Approximate values from a learned model for real and hypothetical materials

Ba<sub>2</sub>Mg<sub>2</sub>CoP<sub>3</sub> [P6<sub>3</sub>/mmc] was studied in ML-r2SCAN+rVV10, where its shear modulus equals 38.0 GPa.
Within ML-GGA-PBEsol, Cu4SnGe [Cmcm] is found to have a shear modulus of 42.9 GPa.
Hf<sub>4</sub>Ga<sub>2</sub>CN [P-3m1] was studied in ML-r2SCAN meta-GGA, where its shear modulus equals 110 GPa.
Within ML-r2SCAN meta-GGA, AuSc7B24O48 [C2] is found to have a shear modulus of 34.4 GPa.
K<sub>5</sub>InSe<sub>4</sub> [Pbca] was studied in ML-r2SCAN+rVV10, where its shear modulus equals 7.6 GPa.
Within ML-r2SCAN meta-GGA, YCr<sub>4</sub>Cd [F-43m] is found to have a shear modulus of 41.8 GPa.
V<sub>12</sub>C<sub>6</sub>SeS [Im-3m] was studied in ML-r2SCAN meta-GGA, where its shear modulus equals 132 GPa.
Sc3Pt3Si2 [Cmcm] was studied in ML-r2SCAN meta-GGA, where its shear modulus equals 56 GPa.